| Formula | Symmetry | System | Theory | Ionisation energy [eV] |
|---|---|---|---|---|
| CuCdAlS3 | Cm | (001)-oriented surface, from the bulk band edges | ML-r2SCAN+rVV10 | 4.75 |
| YPSe2S2 | P-1 | (010)-oriented surface, from the bulk band edges | ML-HSE06 | 6.85 |
| Ba4Ce3O10 | I4/mmm | (112)-oriented surface, from the bulk band edges | ML-r²SCAN | 4.30 |
| Ag2ZrS3 | Cmc21 | (010)-oriented surface, from the bulk band edges | ML-HSE06 | 6.41 |
| NaBiB3AsO9 | Pma2 | (001)-oriented surface, from the bulk band edges | ML-r²SCAN | 7.37 |
| Ba2CeCu2S5 | C2/m | (100)-oriented surface, from the bulk band edges | ML-HSE06 | 4.70 |
| Ag2Mo2O7 | Cmc21 | (010)-oriented surface, from the bulk band edges | ML-HSE06 | 7.26 |
| Cs3AgCu2Te2S | Cmcm | (010)-oriented surface, from the bulk band edges | ML-HSE06 | 3.72 |